However they are worded, all statements below give machine-learned estimates of the named method's results, not calculations or measurements. Some random noise has been added.

Surrogate HSE puts the binding energy (positive if they attract) (between neutral defects) for interstitial lithium paired with substitutional selenium in diamond-cubic Ge at about 0.4 eV.
Surrogate HSE | the hafnium–aluminum complex (Hf_Ge–Al_i) in zinc-blende Si0.5Ge0.5 (long-range-ordered alloy) | pairing energy for neutral defects (positive = bound) | 2.9 eV
Evaluating the sequential binding energy (energy with which the preformed neutral cluster holds one further neutral interstitial) for the defect in diamond cubic Si (Fd-3m, #227) made by adding an extra Ta atom between lattice sites to the SnV complex with surrogate HSE gives 2.69 eV.
System: diamond-cubic Ge (Fd-3m) containing the H interstitial attached to a vacancy with three Zn on neighbouring lattice sites (remark: all defects neutral); functional: surrogate HSE; binding energy of the added interstitial: 2.3 eV.
Within the surrogate HSE approximation, the Eb (positive = bound) for neutral defects for an interstitial boron atom adjacent to oxygen replacing silicon in zinc-blende SiGe (ordered alloy structure) takes the value about 4.40 eV.
For Sn on Si's site next to Zr on Si's site in diamond cubic Si (Fd-3m), the pair binding energy (isolated defects minus complex) for neutral defects expected from surrogate HSE is 1.19 eV.
The surrogate HSE prediction for the binding energy (> 0 is attractive) for neutral defects of the Ta–La complex (Ta_i–La_Si) in Si-I is about 2.3 eV.
Q: What is the surrogate HSE pairing energy (neutral defects, positive if bound) for Cu on Si's site next to P on Si's site in zinc-blende SiGe (F-43m, an ordered alloy)? A: 1.1 eV.
[surrogate HSE] The pair binding energy for neutral defects (positive if bound) for Fe on Ge's site next to Re on Ge's site in zinc-blende SiGe (F-43m, an ordered alloy) is 0.7 eV.
This section concerns the Sn2V complex in Ge after capturing an interstitial Mo atom, whose capture energy (drop in energy on adding one neutral interstitial to the neutral cluster) in surrogate HSE is 2.2 eV.
For a Be–Mo defect pair (Be_Si–Mo_i) in silicon (Si), surrogate HSE gives the binding energy (positive if they attract) (between neutral defects) as 2.4 eV.
Surrogate HSE interstitial trapping energy (energy before capture minus energy after, neutral charge states throughout) for an extra Li atom between lattice sites held at a dopant-vacancy complex of composition AlV in α-Ge: 1.7 eV.
For the binding energy of the complex (isolated defects minus complex) for neutral pair from neutral constituents for Sb on Ge's site next to interstitial Hf in diamond-cubic Ge (Fd-3m), the surrogate HSE value is 0.2 eV.
Modelling a chromium-on-silicon substitution paired with a vacant silicon site (Cr_{Si}–Va_{Si}) in zinc blende SiGe (ordered alloy structure) with surrogate HSE, one finds that the binding energy (positive if they attract) (between neutral defects) is 0.8 eV.
